Estimates from a network trained on simulations for real and hypothetical materials:

## (110) Sr8SbAs7 surface in F-43m
ML-r²SCAN results
specific surface energy: 0.61 J m⁻²

## MgBe2ZnTe4 in I-42m, neutral Te vacancy, Te-rich
ML-r²SCAN+rVV10 results
E_f: 3.64 eV

## Sr4Bi3Cl in Pm-3m
ML-r²SCAN+rVV10 results
G: 12.2 GPa

## BiS2 in P21/c, (100) surface
ML-r²SCAN+rVV10 results
ionization potential: 5.21 eV

## CuScS2 in P3m1, Mg_Sc defect, under the most favorable growth conditions for the defect
ML-r²SCAN with HSE06 band edges results
remark: further charges may be stable
defect formation energy at mid-gap: -0.05 eV

## Ge2SiO6 in C2/c, paired Ge-on-Si and Si-on-Ge antisites, charge: 0
ML-r²SCAN results
close anti-site pair energy: -0.02 eV

## BaAgCuGeS4 in I-4, (100) surface
ML-r²SCAN+rVV10 results
ionization potential: 5.07 eV

## Si(110) with a MnAs overlayer
ML-r²SCAN results
interfacial energy per unit area (γ_int): 2.07 J m⁻²

## Be5Al6O14 in P21
ML-r²SCAN results
static k value: 8.3

## (112) SrPbO3 surface in Pnma, from the bulk band edges
ML-r²SCAN results
ionization potential: 6.53 eV

## glassy Ge0.37Sb0.18Te0.28Se0.17
ML-r²SCAN+rVV10 results
remark: a learned potential made the glass
formation energy per atom (E_form): 0.02 eV per atom

## Sc5GeTe4 in I4/m
ML-r²SCAN results
bulk modulus K: 66 GPa

## amorphous Ge23Si5Ga10Se37Te25
ML-HSE06 results
remark: a learned potential made the glass
predicted Eg excluding tail states: 1.75 eV

## Gd7Rh8Sn4As4 in I-4m2
ML-HSE06 results
predicted bandgap energy: 0.00 eV

## (021) TiSO4 surface in Pnma
ML-r²SCAN+U results
specific surface energy: 0.58 J m⁻²

## (0001) Zr8V12In5 surface in P3m1
ML-r²SCAN results
specific surface energy: 1.71 J m⁻²